Predictions of a model fitted to DFT for materials that may not exist

non-crystalline Si0.69Mg0.31O0.93N0.5 | ML-r²SCAN with HSE06's shift (remark: a learned potential made the glass; this method failed a lab check) | estimated Tauc-plot optical bandgap 5.3 eV